Sc(SH)₂Cl [P2₁/m] by ML-r²SCAN+rVV10 → hole density-of-states effective mass 1.60 m_0
Rb4CaMo3O12 [Im-3m] by ML-r2SCAN → largest ωLO among the polar modes 929 1/cm